Machine-learning estimates, not calculations

{"formula": "Im-3m Fe(100) on P42/mnm MnO2(100)", "xc": "surrogate r2SCAN+rVV10", "remark": "this method failed a lab check: work of separation", "W_sep [J m-2]": 2.74}
{"formula": "δ-NbN (100) on a tetragonal BaS3 (100) substrate", "xc": "surrogate r2SCAN+rVV10", "remark": "this method failed a lab check: work of separation", "W_sep [J m-2]": 0.97}
{"formula": "body-centered tetragonal In (101) on a monoclinic CoGe (110) substrate", "xc": "surrogate r2SCAN+rVV10", "W_sep [J m-2]": 2.4}
{"formula": "cubic ZnS (110) on a phase III KNO3 (11-20) substrate", "xc": "surrogate r2SCAN+rVV10", "W_sep [J m-2]": 0.34}
{"formula": "cubic ScAl3 (110) on a cubic NaBr (100) substrate", "xc": "surrogate r2SCAN+rVV10", "remark": "this method failed a lab check: work of separation", "W_sep [J m-2]": 0.4}
{"formula": "hexagonal Zr5Si3 (0001) on an orthorhombic ScGe (001) substrate", "xc": "surrogate r2SCAN+rVV10", "W_sep [J m-2]": 2.43}
{"formula": "fcc Cu (111) on a cubic Rb2PtCl6 (111) substrate", "xc": "surrogate r2SCAN+rVV10", "remark": "this method failed a lab check: work of separation", "W_sep [J m-2]": 0.84}
{"formula": "tetragonal BaS3 (001) on a monoclinic ZnWO4 (111) substrate", "xc": "surrogate r2SCAN+rVV10", "W_sep [J m-2]": 0.35}
{"formula": "ZrSi2-type HfGe2 (001) on a cubic ScSb (100) substrate", "xc": "surrogate r2SCAN+rVV10", "W_sep [J m-2]": 1.23}
{"formula": "tetragonal TiGa3 (112) on a L12 VRh3 (100) substrate", "xc": "surrogate r2SCAN+rVV10", "W_sep [J m-2]": 4.61}
{"formula": "Fm-3m Co2MnSi(111) on Pnnm CrB4(100)", "xc": "surrogate r2SCAN+rVV10", "W_sep [J m-2]": 5.01}
{"formula": "bcc Nb (110) on a cubic YB12 (110) substrate", "xc": "surrogate r2SCAN+rVV10", "W_sep [J m-2]": 4.79}
{"formula": "cubic Cs2TeBr6 (100) on an orthorhombic Bi2SiO5 (100) substrate", "xc": "surrogate r2SCAN+rVV10", "W_sep [J m-2]": 0.33}
{"formula": "P63/mmc Tm(10-11) on P-6m2 MoC(10-11)", "xc": "surrogate r2SCAN+rVV10", "W_sep [J m-2]": 3.65}
{"formula": "orthorhombic Pt3Ge2 (001) on a β-FeSi2 (110) substrate", "xc": "surrogate r2SCAN+rVV10", "remark": "this method failed a lab check: work of separation", "W_sep [J m-2]": 2.24}
{"formula": "Pd(111) on SiO2(111) (α-cristobalite structure)", "xc": "surrogate r2SCAN+rVV10", "remark": "this method failed a lab check: a work of adhesion's change between two substrates", "W_sep [J m-2]": 0.78}
{"formula": "hexagonal Pd2Ge (10-10) on a tetragonal LaOF (100) substrate", "xc": "surrogate r2SCAN+rVV10", "remark": "this method failed a lab check: work of separation", "W_sep [J m-2]": 0.85}
{"formula": "R-3m NaTmS2(10-14) on Fd-3m Ge(110)", "xc": "surrogate r2SCAN+rVV10", "W_sep [J m-2]": 0.68}
{"formula": "Pm-3m AuZn(100) on P6/mmm BaAg5(0001)", "xc": "surrogate r2SCAN+rVV10", "W_sep [J m-2]": 2.02}
{"formula": "rhombohedral As (0001) on a monoclinic Y2Si2O7 (110) substrate", "xc": "surrogate r2SCAN+rVV10", "remark": "this method failed a lab check: work of separation", "W_sep [J m-2]": 0.45}
{"formula": "monoclinic HfZrO4 (10-2) [ferroelectric hafnia (210)] on an orthorhombic perovskite NaMgF3 (010) substrate", "xc": "surrogate r2SCAN+rVV10", "W_sep [J m-2]": 1.36}
{"formula": "hexagonal NbN (10-11) on a tetragonal KInTe2 (110) substrate", "xc": "surrogate r2SCAN+rVV10", "remark": "this method failed a lab check: work of separation", "W_sep [J m-2]": 2.07}
{"formula": "Cmcm HfSi2(010) on P42/m PdS(101)", "xc": "surrogate r2SCAN+rVV10", "remark": "this method failed a lab check: work of separation", "W_sep [J m-2]": 2.65}
{"formula": "I4/mcm Hf2Si(211) on Pm-3m ScPd3(100)", "xc": "surrogate r2SCAN+rVV10", "W_sep [J m-2]": 3.91}